Predictions of a model fitted to DFT for real and hypothetical materials:

| formula | space group | system | functional | remark | result |
|---|---|---|---|---|---|
| ScNi2Ga on GaN(0001) | - | - | ML-r2SCAN | - | interface energy 0.60 J/m² |
| orthorhombic AlMgSi | Pnma, orthorhombic | - | ML-r2SCAN | - | bulk modulus 73 GPa |
| Na2MgGeO4 | Pc | - | ML-r2SCAN and HSE06 | - | electronic permittivity 2.52 |
| KAlO2 | Pna21 | - | ML-r2SCAN | - | electronic permittivity 2.54 |
| triclinic Al14B3As16N | P-1, triclinic | neutral boron vacancy, boron-rich environment | ML-r2SCAN | - | formation energy 1.97 eV |
| HoPdBi | Pmmn | - | ML-r2SCAN | - | plasma frequency 1.23 eV |
| SiMgON glass (32.9 at.% Si, 4.1 at.% Mg, 49.1 at.% O and 13.9 at.% N) | - | - | an ML model of a learned potential | - | density 2.49 g/cm³ |
| BaCrN2 | Cmce | - | ML-r2SCAN | - | shear modulus 27.8 GPa |
| cubic AuEr | Pm-3m, cubic | - | ML-r2SCAN | - | bulk modulus 102 GPa |
| tin indium magnesium zinc oxide glass (Sn0.42In0.22Mg0.19Zn0.17O1.53) | - | - | ML-r2SCAN+rVV10 | a learned potential made the glass | formation energy -1.92 eV/atom |
| orthorhombic LuAgSeCl2 | Cmcm, orthorhombic | nitrogen-for-selenium substitution | ML-r2SCAN with HSE06 band edges | further charges may be stable | transition level above valence band (0/-1) 0.54 eV |
| amorphous Al68Si15Sc13Zr4 oxynitride with 63% N | - | - | ML-r2SCAN+rVV10 | a learned potential made the glass | Young's modulus 191 GPa |
| monoclinic CoBa2O3 | C2/c, monoclinic | - | ML-r2SCAN+U | - | mean electron effective mass 3.8 electron masses |
| orthorhombic FeSc2BaO5 | Pnma, orthorhombic | 300 K | ML-r2SCAN | - | isotopically pure lattice thermal conductivity 4.1 W/(m K) |
| MgSiScON glass (28.2 at.% Mg, 14.6 at.% Si, 4.2 at.% Sc, 31.8 at.% O and 21.2 at.% N) | - | - | an ML model of a learned potential | - | density 2.97 g/cm³ |
| tetragonal Al3PtPdCoZr3 | P4/mmm, tetragonal | - | ML-r2SCAN | - | shear modulus 68 GPa |
| Pmc21 AlGaN2(100) [wurtzite (11-20)]/Pn-3m SiC2N4(111) | - | - | ML-r2SCAN+rVV10 with HSE06 band edges | - | valence offset (film less substrate) 0.56 eV |
| orthorhombic ZrGeTe4 (0 1 0) surface | Cmc21, orthorhombic | - | ML-r2SCAN+D4 | - | ionization potential 4.76 eV |
| I-42d AgInTe2(001)/F-43m BN(110) | - | - | ML-r2SCAN+rVV10 with HSE06 band edges | - | valence offset (film less substrate) 2.28 eV |
| C2/c BiO2(100) on Cmm2 V2MoO8(010) | - | - | ML-r2SCAN+rVV10 with HSE06 band edges | - | valence offset (film less substrate) 0.69 eV |
| monoclinic Cd2SrK2O4 (1 0 0) surface | C2/m, monoclinic | - | ML-r2SCAN+rVV10 | - | surface energy 0.57 J/m² |
| aluminum silicon phosphorus oxide glass (Al0.49Si0.4P0.11O1.81) | - | - | ML-r2SCAN+rVV10 | a learned potential made the glass | density 2.54 g/cm³ |
| Ge-doped SnO2 glass (21 cation % Ge) | - | - | ML-r2SCAN+rVV10 | a learned potential made the glass | Young's modulus 113 GPa |
| HgTe/In0.625Ga0.375As0.5P0.5 heterojunction (substrate: InP(001)) | - | - | ML-HSE06+SOC | this method failed a lab check | electron barrier from the first layer into the second 0.21 eV |